# Predictions of a model fitted to DFT (not first-principles results)

| formula | space group | system | theory | remark | result |
|---|---|---|---|---|---|
| Ti$_3$RhN | R$\bar{3}$c | neutral N-site vacancy, N-rich | ML-r²SCAN | - | formation energy 4.62 eV |
| Ni$_{70}$Lu$_{19}$P$_{11}$ metallic glass (at.%) | - | - | ML-r²SCAN | a learned potential made the glass; the modulus is about 15% above a fully relaxed glass's | Young's modulus 104 GPa |
| Mg$_2$Au$_3$Zn | Cmmm | (110)-oriented surface | ML-r²SCAN | - | WF 4.23 eV |
| Hf$_3$Cu$_6$Bi$_5$ | Pmmn | (001)-oriented surface | ML-r²SCAN | - | surface energy 0.10 J/m² |
| Ca$_2$NiNb$_2$O$_8$ | C2/c | - | ML-r2SCAN+U | - | bulk modulus B 124 GPa |
| monolayer h-BN supported on Pd (111) | - | - | ML-r2SCAN+rVV10 with HSE06 band edges | this method failed a lab check | n-type barrier height 3.26 eV |
| CuMgTa$_2$N$_3$ | R$\bar{3}$m | - | ML-r²SCAN | - | estimated band gap E$_g$ 0.00 eV |
| Cs$_2$BiSb | P2$_1$/c | - | ML-r2SCAN+rVV10 | - | electron band mass 0.66 m₀ |
| Pt3AgAu2 | P-3m1 | (10-11) surface | ML-r²SCAN | - | surface energy 1.43 J/m² |
| ErNiBi | F$\bar{4}$3m | - | ML-HSE06 | 4f levels left out | estimated band gap E$_g$ 0.29 eV |
| TiN (100) deposited on Nd$_2$S$_3$ (100) | - | - | ML-r2SCAN+rVV10 with HSE06 band edges | this method failed a lab check; 4f levels left out | n-type barrier height -0.40 eV |
| Rb$_3$NbS$_4$ | I$\bar{4}$ | (211)-oriented surface, from the bulk band edges | ML-r2SCAN+rVV10 | - | ionization potential 4.92 eV |
| ZrSn$_2$MoO$_7$ | R$\bar{3}$c | (01$\bar{1}$2)-oriented surface, from the bulk band edges | ML-HSE06 | - | ionization potential 5.52 eV |
| Pb$_8$Zr$_4$Ti$_3$GeO$_{24}$ | Cm | - | ML-r²SCAN | - | bulk modulus B 117 GPa |
| Fe$_3$Cr gate on a-Al$_2$O$_3$ | - | - | ML-r²SCAN | a learned potential made the glass | work of adhesion W$_{ad}$ for rigid separation 2.13 J/m² |
| P-4m2 CdZnTe2(100) [zincblende (110)] on Cc BiScO3(010) | - | - | ML-r2SCAN+rVV10 with HSE06 band edges | - | ΔE$_v$ (CdZnTe$_2$ relative to BiScO$_3$) 2.06 eV |
| SrAu$_2$Mg$_2$ | Pnma | - | ML-r2SCANh | - | heat of formation -0.67 eV atom⁻¹ |
| ordered K$_{0.5}$Rb$_{3.5}$Mg$_3$PbF$_{12}$ | P1 | - | ML-r²SCAN | - | estimated band gap E$_g$ 5.84 eV |
| Hf$_5$Ge$_3$ on InAs (100) | - | - | ML-r²SCAN | - | interfacial energy σ 0.08 J/m² |
| SrZrO3/SrZr0.5Sn0.5O3 on K0.5Ag0.5TaO3(001) | - | - | an ML model of a dielectric-dependent hybrid with spin–orbit coupling | this method failed a lab check | ΔE$_c$ (SrZr$_{0.5}$Sn$_{0.5}$O$_3$ relative to SrZrO$_3$) 0.81 eV |
| Sc$_5$Si$_3$ on InGaP$_2$ (001) | - | - | ML-r2SCAN with HSE06 band edges | this method failed a lab check | n-type barrier height 0.64 eV |
| Li$_5$VSi$_2$O$_8$ | P2$_1$ | neutral Li-site vacancy, Li-rich | ML-r²SCAN | - | formation energy 2.66 eV |
| junction between PbTi$_{0.25}$Ge$_{0.75}$O$_3$ and PbTiO$_3$, (001) orientation, at the in-plane lattice constant of Ca$_{0.5}$Pb$_{0.5}$Zr$_{0.5}$Ge$_{0.5}$O$_3$ | - | - | an ML model of a dielectric-dependent hybrid with spin–orbit coupling | this method failed a lab check | ΔE$_c$ (PbTiO$_3$ relative to PbTi$_{0.25}$Ge$_{0.75}$O$_3$) 0.02 eV |
| Cmcm YGe(010) on P42/nmc HfO2(100) | - | - | ML-r2SCAN+rVV10 | this method failed a lab check | work of separation per unit area 1.67 J/m² |